Estimates for ideal, clean interfaces

Fm-3m Au(111) on Pm-3m Pd3Sn(100) / ML-estimated r²SCAN+rVV10 / ideal work of separation (W_sep) 2.92 J m⁻²
film of Lu (101̄0) [P6₃/mmc] on MgGeN₂ (010) [Pna2₁] / ML-estimated r²SCAN+rVV10 (remark: this method failed a lab check: work of separation) / ideal work of separation (W_sep) 3.02 J m⁻²
Fm-3m Ni(100) on Fddd Ag2SO4(111) / ML-estimated r²SCAN+rVV10 (remark: this method failed a lab check: work of separation) / ideal work of separation (W_sep) 1.51 J m⁻²
film of Na (111) [Im3̄m] on ThRh₃ (111) [Pm3̄m] / ML-estimated r²SCAN+rVV10 / ideal work of separation (W_sep) 1.5 J m⁻²
film of AlTaO₄ (010) [Pbcn] on InAs (110) [F4̄3m] / ML-estimated r²SCAN+rVV10 / ideal work of separation (W_sep) 0.39 J m⁻²
film of MoN (112̄0) [P6₃mc] on Ga (001) [Cmce] / ML-estimated r²SCAN+rVV10 / ideal work of separation (W_sep) 2.31 J m⁻²
Pnma Sr3SiO(100) on P2/c ScTaO4(110) / ML-estimated r²SCAN+rVV10 / ideal work of separation (W_sep) 1.42 J m⁻²
film of NbIr (110) [P4/mmm] on La₂BiO₂ (103) [I4/mmm] / ML-estimated r²SCAN+rVV10 / ideal work of separation (W_sep) 2.27 J m⁻²
film of Co₂Si (001) [Pnma] on AuSn (0001) [P6₃/mmc] / ML-estimated r²SCAN+rVV10 / ideal work of separation (W_sep) 2.83 J m⁻²
Fm-3m TaC(100) on Pm-3m SrMg(100) / ML-estimated r²SCAN+rVV10 / ideal work of separation (W_sep) 1.65 J m⁻²
film of ZrPtGe (100) [Pnma] on Hf₅Te₄ (110) [I4/m] / ML-estimated r²SCAN+rVV10 / ideal work of separation (W_sep) 2.07 J m⁻²
film of CrB₄ (101) [Pnnm] on Ar (100) [Fm3̄m] / ML-estimated r²SCAN+rVV10 (remark: this method failed a lab check: work of separation) / ideal work of separation (W_sep) 0.26 J m⁻²
film of Ta₃B₂ (100) [P4/mbm] on CaS (100) [Fm3̄m] / ML-estimated r²SCAN+rVV10 (remark: this method failed a lab check: work of separation) / ideal work of separation (W_sep) 1.15 J m⁻²
film of YZn (110) [Pm3̄m] on BaSiF₆ (101̄0) [R3̄m] / ML-estimated r²SCAN+rVV10 (remark: this method failed a lab check: work of separation) / ideal work of separation (W_sep) 0.53 J m⁻²
film of HoTe (100) [Fm3̄m] on GaN (101̄0) [P6₃mc] / ML-estimated r²SCAN+rVV10 (remark: this method failed a lab check: work of separation) / ideal work of separation (W_sep) 1.37 J m⁻²
film of AlB₂ (101̄2) [P6/mmm] on Zn₂SnO₄ (100) [Imma] [spinel (110)] / ML-estimated r²SCAN+rVV10 (remark: this method failed a lab check: work of separation) / ideal work of separation (W_sep) 2.16 J m⁻²
film of Mo₂C (010) [Pbcn] on CaMg₂N₂ (101̄1) [P3̄m1] / ML-estimated r²SCAN+rVV10 (remark: this method failed a lab check: work of separation) / ideal work of separation (W_sep) 2.39 J m⁻²
film of InTaO₄ (110) [P2/c] on MgSiN₂ (010) [Pna2₁] / ML-estimated r²SCAN+rVV10 / ideal work of separation (W_sep) 2.29 J m⁻²
film of CuAlTe₂ (110) [I4̄2d] on AgInSe₂ (110) [I4̄2d] / ML-estimated r²SCAN+rVV10 / ideal work of separation (W_sep) 0.99 J m⁻²
film of Nb₃Au (110) [Pm3̄n] on Cd (101̄0) [P6₃/mmc] / ML-estimated r²SCAN+rVV10 / ideal work of separation (W_sep) 2.91 J m⁻²
Fm-3m LaMg3(100) on F-43m GaAs(110) / ML-estimated r²SCAN+rVV10 (remark: this method failed a lab check: work of separation) / ideal work of separation (W_sep) 1.74 J m⁻²
film of DyH₂ (111) [Fm3̄m] on MnS (100) [Fm3̄m] / ML-estimated r²SCAN+rVV10 (remark: this method failed a lab check: work of separation) / ideal work of separation (W_sep) 1.2 J m⁻²
film of HoMg (100) [Pm3̄m] on C (100) [Fd3̄m] / ML-estimated r²SCAN+rVV10 (remark: this method failed a lab check: work of separation) / ideal work of separation (W_sep) 4.93 J m⁻²
Ta(110) on IrO2(100) (rutile structure) / ML-estimated r²SCAN+rVV10 (remark: this method has passed no lab check, and failed one on pairs that react) / separation work 5.5 J m⁻²
film of RbF (100) [Fm3̄m] on NdS₂ (010) [P2₁/c] / ML-estimated r²SCAN+rVV10 / ideal work of separation (W_sep) 0.57 J m⁻²
Fd-3m PrPt2(110) on I-42d ZnSiAs2(110) / ML-estimated r²SCAN+rVV10 (remark: this method failed a lab check: work of separation) / ideal work of separation (W_sep) 2.05 J m⁻²
Li(110) on ZrO2(001) (baddeleyite structure) / ML-estimated r²SCAN+rVV10 (remark: this method failed a lab check: a work of adhesion's change between two substrates) / separation work 1.47 J m⁻²
Al (111)/Y-terminated aluminium diboride-structured YB₂ (112̄1) interface / ML-estimated r²SCAN+rVV10 (remark: this method has passed no lab check, and failed one on pairs that react) / separation work 1.9 J m⁻²
film of Sr₃As₄ (110) [Fdd2] on Pb₂ZrTiO₆ (110) [I4mm] [perovskite (100)] / ML-estimated r²SCAN+rVV10 / ideal work of separation (W_sep) 1.02 J m⁻²
Im-3m Ta(110) on Pnma Ir2Si(100) / ML-estimated r²SCAN+rVV10 / ideal work of separation (W_sep) 5.7 J m⁻²
film of Nb₃Sn (110) [Pm3̄n] on CeO₂ (110) [Fm3̄m] / ML-estimated r²SCAN+rVV10 (remark: this method failed a lab check: work of separation) / ideal work of separation (W_sep) 3.09 J m⁻²
film of ScAs (100) [Fm3̄m] on TiSi (110) [Pnma] / ML-estimated r²SCAN+rVV10 / ideal work of separation (W_sep) 1.39 J m⁻²